Estimates, from a fitted model

# ML-estimated formation enthalpy [eV per atom]; ML-estimated atomic volume Ω [Å³/atom]; ML-estimated coefficient of linear thermal expansion [×10⁻⁶ K⁻¹]; ML-estimated thermal conductivity κ [W/(m K)]
TaMnSn is -0.09 17.82 10.3 7.1
Ag3GeC5N7 is 0.41 18.80 18.1 1.10
Ca2Si6 is -0.29 18.84 13.3 18.1
Ta3Nb6PO25 is -2.86 13.74 1.4 2.08
AuAl is -0.41 16.86 15.4 51
Ba3MoO6 is -2.78 16.78 12.4 1.27
SmCoS0.1491O2.8329 is -2.64 11.89 10.3 2.46
K0.5Cs0.5O1.87 (I4/mmm, No. 139) is -1.01 21.5 34.5 1.04
SP2O6 (P42/mnm) is -1.88 14.15 21.3 4.05
Cu3Si (tricopper silicide) is -0.09 11.92 17.2 84
CsZrF5 is -3.80 17.58 23.7 1.16
K2Li4MnTe2S2 is -1.27 23.8 23.6 1.45
NbF2 (niobium difluoride) is -2.57 13.28 9.8 4.64
Ag2Sb is 0.01 20.4 21.5 25.3
In2Sn3N6 is 0.00 13.50 7.4 19.3
InHg2Br3Cl4 is -0.89 30.4 32.3 0.433